Estimates, from a fitted model

For each compound: ML-estimated E_g [eV]; ML-estimated volume per atom [Å³]; ML-estimated formation enthalpy [eV/at.]
I1 O9 P2 Y2: 4.96 14.3 -2.9
Gd2 Se4 Zn1: 2.00 26 -1.7
B2 Ge3: 1.08 14.4 0.03
Hg0.72Cd0.28Se: 0.48 28 -0.35
Cu2Sn0.3Si0.7S3: 1.83 18.5 -0.53
Cl3 Sb1 Se2 Sn2: 1.82 28 -0.70
PbTe0.96Se0.04: 0.29 33 -0.37
Sb3 Si1 Y1 Zn1: 0.42 27 -0.44
BiS0.9Se0.1I: 1.50 30 -0.40
In0.82CuGe0.18Se2 (I-42d): 1.05 24 -0.47
Li1 S2 Ta1: 1.37 15.4 -1.4
Ba1 Fe2 Ga2 Mg1 S7: 1.77 22 -1.2
K1 Pd5 S6: 1.07 19.5 -0.53
Cs2 Ge3 Hg1 O6 Se2: 2.94 22 -1.5
AlCl0.25F0.75O: 8.06 11.6 -3.4
MgInAlTe3.98Se0.02: 1.92 33 -0.66
Sr0.03Ba2.97Hf2O7: 4.94 15.9 -3.6
In1 Na1 O4 Sn1: 3.66 12.2 -2.0
I6 K4 Pb1 (R-3c, No. 167): 3.22 43 -1.4
Ba6Fe8S14.4O0.6 (I4/m, No. 87): 0.27 23 -1.4
Cu2Ge(AsSe3)2: 1.28 24 -0.23
Mg2.95Fe0.05P2O8: 5.66 12.0 -3.0
Cs2 La2 S9 Sb2: 2.44 29 -1.3
C6OCl5: 2.34 17.5 -0.19